# Neural-network predictions

ML-r²SCAN+rVV10 with HSE06 band edges gives Fe(110) on Ta3N5(110) (pseudobrookite structure) an electron barrier of 0.3 eV. ML-r²SCAN+rVV10 with HSE06 band edges gives the TiN (001)/LaAlO3 (11−20) (rhombohedral perovskite structure) interface an electron barrier of 0.8 eV. ML-r²SCAN+rVV10 with HSE06 band edges gives the W (110)/GeO2 (100) (rutile structure) interface an electron barrier of 0.3 eV. ML-r²SCAN+rVV10 with HSE06 band edges predicts that W(110) on MgTiO3(10−14) (ilmenite structure) has an electron barrier of 0.9 eV. ML-r²SCAN+rVV10 with HSE06 band edges gives the Cd (0001)/HfO2 (101) (tetragonal zirconia structure) interface an electron barrier of 1.8 eV. ML-r²SCAN+rVV10 with HSE06 band edges predicts that CuAu(101) on ZrO2(001) (baddeleyite structure) has an electron barrier of 1.5 eV. ML-r²SCAN+rVV10 with HSE06 band edges predicts that Fe(110) on NaF(001) (rock salt structure) has an electron barrier of 3.4 eV. ML-r²SCAN+rVV10 with HSE06 band edges gives Sb(0001) on Sr-ended SrZrO3(101) (orthorhombic perovskite structure) an electron barrier of 3.1 eV. ML-r²SCAN+rVV10 with HSE06 band edges gives CuPd(110) on LiF(001) (rock salt structure) an electron barrier of 6.4 eV. ML-r²SCAN+rVV10 with HSE06 band edges predicts that Zr(0001) on CaF2(110) (fluorite structure) has an electron barrier of 2.8 eV. ML-r²SCAN+rVV10 with HSE06 band edges predicts that the Pb (001)/C (001) (diamond structure) interface has an electron barrier of 4.4 eV. ML-r²SCAN+rVV10 with HSE06 band edges predicts that the Co (0001)/ThO2 (111) (fluorite structure) interface has an electron barrier of 2.4 eV. ML-r²SCAN+rVV10 with HSE06 band edges predicts that the Au (111)/SrHfO3 (001) (orthorhombic perovskite structure) interface has an electron barrier of 2.9 eV. ML-r²SCAN+rVV10 with HSE06 band edges predicts that Au(001) on Sr2TiO4(001) (K2NiF4 structure) has an electron barrier of 1.7 eV. ML-r²SCAN+rVV10 with HSE06 band edges predicts that the Ag (111)/Al2SiO5 (001) (andalusite structure) interface has an electron barrier of 3.6 eV. ML-r²SCAN+rVV10 with HSE06 band edges gives Ba(110) on MgF2(101) (rutile structure) an electron barrier of 1.4 eV. ML-r²SCAN+rVV10 with HSE06 band edges gives the Sb (0001)/BN (110) (zinc blende structure) interface an electron barrier of 2.4 eV. ML-r²SCAN+rVV10 with HSE06 band edges predicts that the CuPd (110)/MgWO4 (010) (wolframite structure) interface has an electron barrier of 1.1 eV. ML-r²SCAN+rVV10 with HSE06 band edges gives the Ag (001)/SrMoO4 (001) (scheelite structure) interface an electron barrier of 0.8 eV. ML-r²SCAN+rVV10 with HSE06 band edges predicts that Sn(100) on MgF2(110) (rutile structure) has an electron barrier of 2.6 eV. ML-r²SCAN+rVV10 with HSE06 band edges gives the Ag (001)/Li2SiO3 (100) (lithium metasilicate structure) interface an electron barrier of 3.4 eV. ML-r²SCAN+rVV10 with HSE06 band edges predicts that the Be (0001)/TiO2 (001) (anatase structure) interface has an electron barrier of 0.2 eV. ML-r²SCAN+rVV10 with HSE06 band edges predicts that the Nb (110)/BaO (001) (rock salt structure) interface has an electron barrier of -0.1 eV. ML-r²SCAN+rVV10 with HSE06 band edges gives Ag(111) on SrMoO4(001) (scheelite structure) an electron barrier of 0.9 eV. ML-r²SCAN+rVV10 with HSE06 band edges predicts that the V (110)/WO3 (010) (monoclinic tungsten trioxide structure) interface has an electron barrier of -0.1 eV. ML-r²SCAN+rVV10 with HSE06 band edges predicts that the Nb (110)/Y2Si2O7 (110) (thortveitite structure) interface has an electron barrier of 1.8 eV. ML-r²SCAN+rVV10 with HSE06 band edges predicts that the Nb (110)/Ca-terminated CaZrO3 (010) (orthorhombic perovskite structure) interface has an electron barrier of 1.0 eV. ML-r²SCAN+rVV10 with HSE06 band edges gives the AgMg (110)/ZrO2 (−111) (baddeleyite structure) interface an electron barrier of 1.0 eV. ML-r²SCAN+rVV10 with HSE06 band edges gives the Tl (0001)/LiTaO3 (11−20) (lithium niobate structure) interface an electron barrier of 0.9 eV. ML-r²SCAN+rVV10 with HSE06 band edges predicts that the Ta (110)/In2O3 (11−20) (corundum structure) interface has an electron barrier of -0.7 eV. ML-r²SCAN+rVV10 with HSE06 band edges gives the Y (0001)/NaCl (110) (rock salt structure) interface an electron barrier of 1.1 eV. ML-r²SCAN+rVV10 with HSE06 band edges predicts that Pd(111) on ZnGa2O4(001) (spinel structure) has an electron barrier of 1.7 eV.